Output of a DFT surrogate for real and hypothetical materials (not calculations):

When amorphous Ta$_{21.4}$Si$_{5.1}$Hf$_{3.3}$O$_{70.2}$ is calculated with ML-r2SCAN with HSE06's shift (remark: a learned potential made the glass; this method failed a lab check), the estimated optical gap E$_{opt}$ from Tauc extrapolation is 4.82 eV.
We ran ML-r2SCAN on MgSc$_4$ZrN$_6$ (C2/m, No. 12) (temperature: 300) and found that its average lattice thermal conductivity κ$_L$ at 300 K without isotope scattering (Boltzmann transport equation, r2SCAN) is 14.3 W/mK.
We ran ML-r2SCAN on BaSr2Ge3O9 (P-1) (at 300 K) and found that its lattice thermal conductivity κ$_l$ in the absence of isotopic disorder is 1.61 W/mK.
We ran ML-r2SCAN on La$_3$Sc$_5$O$_{12}$ (I2$_1$2$_1$2$_1$, No. 24) and found that its K$_0$ is 148 GPa.
When NiPt3Ge2 (Ibam) is calculated with ML-r2SCAN, the estimated E$_{gap}$ is 0.00 eV.
When amorphous SiO2/HfO2 with an oxide layer of Bi is calculated with ML-r2SCAN (remark: a learned potential made the glass; this method failed a lab check; the HfO2 is largely crystalline), the shift in threshold voltage is -0.719 V.
We ran an ML model of the study of a defect (r2SCAN, against HSE06's band edges) on Li incorporated on the Zn sublattice in zinc orthosilicate (Zn$_2$SiO$_4$) (Pbca, No. 61) (remark: further charges may be stable) and found that its formation energy of the defect with the Fermi level at mid-gap, under growth conditions that favour it is 0.84 eV.
When MgIn$_2$Sn$_2$Ir$_2$ (01$\bar{1}$5) (R$\bar{3}$m, No. 166) is calculated with ML-r2SCAN, the workfunction is 4.17 eV.
We ran ML-r2SCAN+rVV10 with HSE06 band edges on single-layer BiOI supported on TiS$_2$ (remark: this method failed a lab check) and found that its n-type barrier height is 1.06 eV.
When Pd(111) on KCl(110) (rock salt structure) is calculated with ML-r2SCAN+rVV10 (remark: this method failed a lab check), the interfacial work of separation is 0.61 J m⁻².
When CdZn$_3$O$_4$ (11$\bar{2}$0) (P3m1, No. 156) (from the bulk band edges) is calculated with ML-r2SCAN, the valence band maximum below the vacuum level is 5.73 eV.
When cubic NaF(100) on top of tetragonal CuGaSe$_2$(101) is calculated with ML-r2SCAN+rVV10 with HSE06 band edges, the valence-band offset (NaF minus CuGaSe$_2$) is -3.90 eV.
We ran ML-r2SCAN+rVV10 on Na$_2$InSe$_{16}$ (P4$_2$/nbc, No. 133) and found that its heat of formation is -0.25 eV atom⁻¹.
We ran ML-r2SCAN with HSE06 band edges on Co2Si on Si(001), with segregated Hf (remark: this method failed a lab check) and found that its n-type barrier height is 0.45 eV.
We ran ML-r2SCANh on KNb$_3$O$_6$(SeO$_3$)$_2$ (Pbcm, No. 57) and found that its static dielectric constant ε$_0$ is 22.4.
When Ca$_4$Ge$_6$N$_{12}$C (I$\bar{4}$3m, No. 217) (T/K = 300) is calculated with ML-r2SCAN, the lattice thermal conductivity κ$_l$ in the absence of isotopic disorder is 3.4 W/mK.
We ran ML-r2SCAN on a dilute Hf impurity in elemental manganese (Mn) (I$\bar{4}$3m, No. 217) and found that its solution energy referenced to the solute's elemental chemical potential is -0.24 eV.
When Ni$_3$Ir$_8$ (C2/m, No. 12) is calculated with ML-r2SCAN, the shear modulus μ is 170 GPa.
When the LaS/4H-SiC(000$\bar{1}$) interface is calculated with ML-r2SCAN, the interfacial energy σ is 2.03 J m⁻².
When an O self-interstitial in La$_3$In$_5$O$_{12}$ (Ia$\bar{3}$d, No. 230) (in the growth limit that most favours this defect) is calculated with ML-r2SCAN with HSE06 band edges (remark: further charges may be stable), the midgap formation energy is 2.18 eV.
When Sn$_3$Ge$_3$SbPO$_8$F$_6$ (11$\bar{2}$) (P2$_1$, No. 4) (from the bulk band edges) is calculated with ML-HSE06, the valence band maximum below the vacuum level is 7.08 eV.
We ran an ML model of the study of adsorption in HSE06 (starting from r2SCAN+rVV10's structures) on Ca$_2$C$_2$Te (31$\bar{1}$) (C2/m, No. 12) and found that its H adsorption energy (HSE06) is 0.61 eV.
When YAsSe3 (Pnma) is calculated with ML-r2SCAN+rVV10, the valence-band hole effective mass is 0.91 mₑ.
When Ba2Sr2Ti4O9 (R3m) is calculated with ML-r2SCAN, quasi-harmonic to first order, the average linear CTE at 300 K (r2SCAN) is 9.8 ppm/°C.